Output of a DFT surrogate (not simulated directly):

With ML-r2SCAN+U, we obtain for Mn3(BO3)(VO4) (Cm) an effective hole mass of 5.9 m₀.
With ML-r2SCAN+rVV10, we obtain for amorphous Hf$_{0.54}$La$_{0.27}$Si$_{0.19}$O$_{1.865}$ (remark: a learned potential made the glass) a ΔE$_{form}$ of -3.62 eV/atom.
With ML-r2SCAN+rVV10 with HSE06 band edges, we obtain for hexagonal Sr(0001) on a GaSe(0001) [P6$_{3}$/mmc] substrate (remark: this method failed a lab check) an n-type Schottky barrier height of 0.81 eV.
With ML-r2SCAN, we obtain for a (10$\bar{1}$0)-oriented surface of Zn$_{3}$RuSc$_{2}$ (#194) a vacuum work function of 3.44 eV.
With ML-HSE06, we obtain for a vacancy on the S sublattice in VYS$_{4}$ (#2) (remark: further charges may be stable) a trap level E$_{t}$ − E$_{v}$ (−/0) of 2.06 eV.
With ML-r2SCAN, we obtain for amorphous La$_{0.54}$B$_{0.46}$O$_{x}$N$_{y}$ (N/(N+O) = 0.48) (remark: a learned potential made the glass) a static k value of 19.7.
Calculations on amorphous P41Si39Ta14Ti6 oxide with ML-r2SCAN (remark: a learned potential made the glass) yield an estimated electronic band gap taking tail states into account of 3.38 eV.
With ML-r2SCAN, we obtain for Zr3CrN6 (P1) a formation energy from the elements of -1.31 eV/atom.